LaBr3 in bilayer form by ML-r2SCAN+rVV10 (remark: this method failed a lab check) → interfacial work of separation 0.286 J/m²
Nb3TeI7 in bilayer form by ML-r2SCAN+rVV10 (remark: this method failed a lab check) → interfacial work of separation 0.259 J/m²